Estimated by a model fitted to DFT

When the cubic TaN(100)/NaRhO₂(0001) interface is calculated with estimated r2SCAN+rVV10 (remark: this method failed a lab check: work of separation), the work of separation (WoS) is 0.48 J m-2.
When P6/mmm BaAg5(0001) on R-3 MgTiO3(0001) is calculated with estimated r2SCAN+rVV10 (remark: this method failed a lab check: work of separation), the work of separation (WoS) is 1.26 J m-2.
When the Ru(0001)/AgSbF₆(100) interface is calculated with estimated r2SCAN+rVV10 (remark: this method failed a lab check: work of separation), the work of separation (WoS) is 1.2 J m-2.
When the HoRh(110)/CuAl₂(110) interface is calculated with estimated r2SCAN+rVV10, the work of separation (WoS) is 2.92 J m-2.
When P-6m2 GaSe(0001) on I-42d MgGeP2(101) is calculated with estimated r2SCAN+rVV10, the work of separation (WoS) is 0.28 J m-2.
When the Nb₄O₅(100)/Co₂MnSi(110) interface is calculated with estimated r2SCAN+rVV10, the work of separation (WoS) is 3.21 J m-2.
We ran estimated r2SCAN+rVV10 on the FePt(100)/Cs₂PtC₂(101̄0) interface (remark: this method failed a lab check: work of separation) and found that its work of separation (WoS) is 0.62 J m-2.
When I4/mmm In(110) on P63/mmc TiSe(10-10) is calculated with estimated r2SCAN+rVV10, the work of separation (WoS) is 0.93 J m-2.
When the Cu₃Sn(001)/BaO(100) interface is calculated with estimated r2SCAN+rVV10 (remark: this method failed a lab check: work of separation), the work of separation (WoS) is 0.67 J m-2.
We ran estimated r2SCAN+rVV10 on the Ta(110)/InTe(111) interface and found that its work of separation (WoS) is 2.44 J m-2.
When the SrAg₅(0001)/Bi₂Te₃(0001) interface is calculated with estimated r2SCAN+rVV10 (remark: this method failed a lab check: work of separation), the work of separation (WoS) is 0.89 J m-2.
We ran estimated r2SCAN+rVV10 on the AlGaAs₂(001) [zincblende (100)]/NiO(100) interface and found that its work of separation (WoS) is 1.02 J m-2.
We ran estimated r2SCAN+rVV10 on the Na(110)/trigonal SiO₂(011̄1) interface (remark: this method failed a lab check: work of separation) and found that its work of separation (WoS) is 2.07 J m-2.
We ran estimated r2SCAN+rVV10 on Im-3m W(110) on Fm-3m LaH2(110) and found that its work of separation (WoS) is 1.91 J m-2.
When Pm-3m TmAu(100) on I41/amd TiO2(112) is calculated with estimated r2SCAN+rVV10 (remark: this method failed a lab check: work of separation), the work of separation (WoS) is 2.45 J m-2.
We ran estimated r2SCAN+rVV10 on the Cr₂AlC(0001)/TiTc(111) interface and found that its work of separation (WoS) is 4.8 J m-2.
We ran estimated r2SCAN+rVV10 on Ce(001) on V-ended V3Si(001) (A15 structure) (remark: this method has passed no lab check, and failed one on pairs that react) and found that its interfacial cleavage energy is 3.09 J m-2.
When Fm-3m TiC(100) on Fm-3m PbTe(100) is calculated with estimated r2SCAN+rVV10 (remark: this method failed a lab check: work of separation), the work of separation (WoS) is 0.72 J m-2.
When the ThRh₃(100)/MnPd(101) interface is calculated with estimated r2SCAN+rVV10, the work of separation (WoS) is 4.07 J m-2.
When the BaPbO₃(100)/Ba₄Ta₂O₉(101̄0) interface is calculated with estimated r2SCAN+rVV10, the work of separation (WoS) is 0.67 J m-2.
We ran estimated r2SCAN+rVV10 on the hexagonal MoS₂(0001)/RbO(001) interface and found that its work of separation (WoS) is 0.33 J m-2.
When I4/mmm ZrH2(101) on Pm-3m LaPd3(111) is calculated with estimated r2SCAN+rVV10, the work of separation (WoS) is 2.15 J m-2.
We ran estimated r2SCAN+rVV10 on P-3m1 CaO2H2(0001) on Fm-3m LiCl(100) and found that its work of separation (WoS) is 0.29 J m-2.
When the ZrTe(101̄1)/FePt(100) interface is calculated with estimated r2SCAN+rVV10, the work of separation (WoS) is 3.51 J m-2.